ML estimates for materials that may not exist (not simulated directly).

Q: What does ML-r2SCAN give for Y$_5$NbSn$_2$BSe$_6$ (space group P222$_1$, #17)?
A: The B$_0$ is 73 GPa.

Q: What does ML-r2SCAN+rVV10 give for a (110)-oriented surface of Cd$_6$GeS$_8$ (space group F$\bar{4}$3m, #216)?
A: The E$_{vac}$ − E$_{VBM}$ is 6.01 eV.